Machine-learning estimates, not calculations

1. PbI2(0001)/NaCl(110): ML-r2SCAN+rVV10 work of separation 0.21 J/m²
2. cubic TaN(100)/MoB(001): ML-r2SCAN+rVV10 work of separation 4.55 J/m²
3. CrSBr(001)/Cs2SnCl6(110): ML-r2SCAN+rVV10 work of separation 0.14 J/m²
4. ScSb(100)/tetragonal GeO2(100): ML-r2SCAN+rVV10 (remark: this method failed a lab check: work of separation) work of separation 0.45 J/m²
5. PbZrO3(001)/cubic GeTe(100): ML-r2SCAN+rVV10 work of separation 0.79 J/m²
6. Ce(111)/Al-terminated aluminium diboride-type AlB2(0001): ML-r2SCAN+rVV10 (remark: this method has passed no lab check, and failed one on pairs that react) work of separation 2.4 J/m²
7. TaSi2(0001)/Pm(0001): ML-r2SCAN+rVV10 work of separation 3.2 J/m²
8. Hf2Si(211)/Ca3SnO(110): ML-r2SCAN+rVV10 (remark: this method failed a lab check: work of separation) work of separation 1.36 J/m²
9. I41/a BaMoO4(001) on P4/nmm Ba2OTe(001): ML-r2SCAN+rVV10 work of separation 0.39 J/m²
10. Hf3AlN(001)/TbAs(100): ML-r2SCAN+rVV10 work of separation 2.04 J/m²
11. HfRu(100)/Cu2MgSiSe4(010): ML-r2SCAN+rVV10 (remark: this method failed a lab check: work of separation) work of separation 2.27 J/m²
12. TiW(110) [bcc (110)]/SnO2(110): ML-r2SCAN+rVV10 (remark: this method failed a lab check: work of separation) work of separation 3.09 J/m²
13. PrMg(110)/rhombohedral BaTiO3(11-20): ML-r2SCAN+rVV10 (remark: this method failed a lab check: work of separation) work of separation 2.19 J/m²
14. Pd2B(010)/Nb5Si3(110): ML-r2SCAN+rVV10 work of separation 3.83 J/m²
15. P21212 Pd7Se4(010) on I4/mmm Li2CN2(101): ML-r2SCAN+rVV10 (remark: this method failed a lab check: work of separation) work of separation 0.56 J/m²
16. BaAg5(0001)/Hf3AlN(001): ML-r2SCAN+rVV10 work of separation 2.34 J/m²